Surrogate-model predictions

TaSe$_3$(10-2) grown on BaTe(100) by estimated r²SCAN+rVV10 (remark: this method failed a lab check: work of separation) -> ideal work of separation 0.4 J m-2
Fm-3m CeO2(111) on I4/mmm Sr4As2O(101) by estimated r²SCAN+rVV10 -> ideal work of separation 0.8 J m-2
Y$_2$Si$_2$O$_7$(110) grown on K$_2$PtS$_2$(011) by estimated r²SCAN+rVV10 -> ideal work of separation 1 J m-2
Cu(001) on YSi(010) (CrB structure) by estimated r²SCAN+rVV10 (remark: this method has passed no lab check, and failed one on pairs that react) -> ideal work of separation 2.2 J m-2
polar orthorhombic ZrO$_2$(210) grown on K$_2$S(110) by estimated r²SCAN+rVV10 -> ideal work of separation 1.1 J m-2
Pd$_2$Si(11-21) grown on AgCoO$_2$(0001) by estimated r²SCAN+rVV10 (remark: this method failed a lab check: work of separation) -> ideal work of separation 2.3 J m-2
TaB$_2$(0001) grown on FeAs$_2$(001) by estimated r²SCAN+rVV10 (remark: this method failed a lab check: work of separation) -> ideal work of separation 4.3 J m-2
Cd(0001) coating on M′-fergusonite-type YTaO$_4$(010) by estimated r²SCAN+rVV10 (remark: this method failed a lab check: a work of adhesion's change between two substrates) -> ideal work of separation 0.5 J m-2
ScGe(010) grown on Bi$_2$Te$_2$Se(0001) by estimated r²SCAN+rVV10 (remark: this method failed a lab check: work of separation) -> ideal work of separation 0.9 J m-2
MgB$_2$(10-11) grown on BeSiN$_2$(100) by estimated r²SCAN+rVV10 (remark: this method failed a lab check: work of separation) -> ideal work of separation 2.5 J m-2
R-3m AgInO2(01-12) on Fm-3m MgO(100) by estimated r²SCAN+rVV10 -> ideal work of separation 0.9 J m-2
ZnTe(100) grown on cubic CdS(110) by estimated r²SCAN+rVV10 -> ideal work of separation 0.6 J m-2
Pnnm CrB4(101) on Cmcm YGe3(010) by estimated r²SCAN+rVV10 -> ideal work of separation 3.1 J m-2
Pm-3m MgPd(110) on R-3m KSmS2(10-14) by estimated r²SCAN+rVV10 (remark: this method failed a lab check: work of separation) -> ideal work of separation 0.9 J m-2
Ni(100) grown on Hf$_5$Si$_3$(10-10) by estimated r²SCAN+rVV10 -> ideal work of separation 4.9 J m-2
hexagonal La(0001) grown on MgTiO$_3$(01-12) by estimated r²SCAN+rVV10 (remark: this method failed a lab check: work of separation) -> ideal work of separation 1.6 J m-2